Output of a DFT surrogate (not first-principles results):

MgNiIn2 (Cmcm), (010) surface
functional: ML-r2SCAN
surface energy σ: 0.79 J m-2

AlAu on amorphous HfSiO4
functional: ML-r2SCAN
remark: a learned potential made the glass
work of separation with slabs frozen at the interface geometry: 1.12 J m-2

monoclinic C₆Mg₂Ta₅ (P2/m)
functional: ML-r2SCAN
Drude plasma frequency: 3.83 eV

Mg4NbC4 (C2/m)
functional: ML-PBEsol
room-temperature resistivity: 25.4 micro-ohm cm

Be2TeSe (I-42d), Se vacancy
functional: ML-r2SCAN+rVV10 with HSE06 band edges
remark: further charges may be stable
acceptor level (0/1−) above Ev: 2.37 eV

BaInCr2O6 (Pmn21)
functional: ML-r2SCAN+U
hole effective mass mh*: 4.6 m0

Nb₄O₅(100)/cadmium telluride (110) Schottky contact
functional: ML-r2SCAN+rVV10 with HSE06 band edges
remark: this method failed a lab check
Schottky barrier Φn: 0.01 eV

triclinic NbO₅Y₂ (P1̄)
functional: ML-HSE06
estimated energy gap: 1.66 eV